Learned estimates of DFT results for known or invented materials

With ML-HSE06, we obtain for Cd2Sn(AsO4)2 (P-1) a predicted band gap of 3.18 eV.